Within ML-r2SCAN+rVV10, TlSr2 (Pnma) is found to have a net magnetic moment of 0.001 μB/atom.